Machine-learning estimates, not calculations

## monoclinic ZrO2 (P21/c), Zn on Zr's site next to interstitial Cu
ML-DFT-HSE06 results
remark: shallow levels aren't counted
(+/0) charge transition level above the VBM: 1.08 eV

## wurtzite ZnO (P63mc), Ga on Zn's site next to Si on O's site
ML-predicted DFT-HSE06 results
remark: shallow levels aren't counted
(5+/3+) charge transition level above the VBM: 0.13 eV

## alpha-GaN, complex formed by substitutional Ge on the Ga site and the Ni interstitial (Ge(Ga)–Ni(i))
ML-DFT-HSE06 results
remark: shallow levels aren't counted
(2+/+) charge transition level above the VBM: 1.23 eV

## zinc-blende GaAs (F-43m), Se on As's site next to interstitial Li
estimated DFT-HSE06 results
remark: shallow levels aren't counted
(2+/0) charge transition level above the VBM: 1.2 eV